All values below are estimates from a machine-learned model of what the named method would give, not calculations or measurements. Some random noise has been added.

The relaxed work of separation that surrogate r2SCAN+rVV10 assigns to an interface holding nitrogen at 2/3 monolayer coverage between Ni(111) and Si3N4(0001) (α-silicon nitride type) (remark: this method failed its lab check) is 2.22 J m⁻².
For TiAl(101) on CrB-type TaB(111) with sulfur at a dose of 4.3e14 cm^-2 trapped beneath the film (remark: this method has passed no lab check, and failed one on pairs that react), the relaxed adhesion energy (work per area to split the interface, minimized over which surface keeps the impurity) at the surrogate r2SCAN+rVV10 level of theory is 2.27 J m⁻².
Checked the surrogate r2SCAN+rVV10 work of separation for the Co(0001)/Pt-ended delafossite-type PtCoO2(0001) stack with chlorine impurities at 1.0e15 cm⁻² between the layers (remark: this method has passed no lab check, and failed one on pairs that react) and got 1.95 J m⁻².
Turning to Ta(110) deposited over 1.2e15 boron atoms per square centimetre on δ-MoN-type MoN(10-10) (remark: not checked against measurements), the surrogate DFT-r2SCAN interfacial work of separation (both surfaces relaxed, impurity retained by the one that binds it more strongly) amounts to 2.37 J m⁻².
For an overlayer of TiN(001) on ζ-Fe2N-type Mo2C(111) with 0.31 ML of oxygen at the buried interface (remark: not checked against measurements), the film-substrate work of separation (including relaxation, with the impurity remaining on the surface where it is more stable) expected from surrogate DFT-r2SCAN is 0.8 J m⁻².
In this work, the relaxed separation energy per unit area for an interface holding sulfur impurities at 5.6e14 cm⁻² between Au(111) and Ta-ended ε-Fe2N-type Ta2N(10-11) (remark: not checked against measurements) at the surrogate DFT-r2SCAN level is 0.6 J m⁻².
The table lists the surrogate r2SCAN+rVV10 film-substrate work of separation (including relaxation, with the impurity remaining on the surface where it is more stable) for the Sn(100)-on-Mo-ended CuAl2-type Mo2B(001) interface carrying hydrogen at 13.1 atoms per nm² (remark: this method has passed no lab check, and failed one on pairs that react) as 1.1 J m⁻².
The work of separation (relaxed separated slabs minus the joined interface, per unit area, with the impurity on its preferred side) for the Pt3Sn(111)/fluorite-type CaF2(111) interface with a sheet density of 1.1e15 chromium atoms per cm² (remark: this method failed a lab check: a work of adhesion's change between two substrates), according to surrogate r2SCAN+rVV10, is 0.9 J m⁻².
Question: For a layer of TiN(001) on a substrate of ZrO2(210) (polar orthorhombic hafnia type) with boron at a coverage of 1/2 ML sandwiched between them (remark: not checked against measurements), what is the relaxed work of separation (impurity left on the energetically preferred surface) in surrogate DFT-r2SCAN? Answer: 0.8 J m⁻².
The surrogate r2SCAN+rVV10 relaxed work of separation for the interface between Ca(111) and rock salt-type TiN(110) containing magnesium at 12.9 atoms per nm² (remark: this method has passed no lab check, and failed one on pairs that react) is 1.50 J m⁻².
